Machine-learning estimates, not calculations

| compound | method | remark | W_sep [J m⁻²] |
|---|---|---|---|
| Ti5Se4 (110) with a LaZn (100) overlayer | ML-r2SCAN+rVV10 | - | 1.54 |
| P6/mmm SrAg5(0001) on Pm-3m TmIn3(111) | ML-r2SCAN+rVV10 | - | 1.8 |
| BaAg5 (0001) with a lanthanum hexaboride (111) overlayer | ML-r2SCAN+rVV10 | - | 1.57 |
| Cu3Au (100) with a zirconium silicon selenide (001) overlayer | ML-r2SCAN+rVV10 | - | 1.52 |
| vanadium (110) bonded to tantalum hemicarbide (0001) | ML-r2SCAN+rVV10 | this method has passed no lab check, and failed one on pairs that react | 5.55 |
| discandium carbide (0001) with an iridium (111) overlayer | ML-r2SCAN+rVV10 | - | 4.86 |
| lanthanum fluoride selenide (0001) with an indium monoselenide (0001) (P6_3/mmc) overlayer | ML-r2SCAN+rVV10 | - | 0.34 |
| Fm-3m Ir(111) on P-3m1 MgAl2C2(0001) | ML-r2SCAN+rVV10 | this method failed a lab check: work of separation | 3.1 |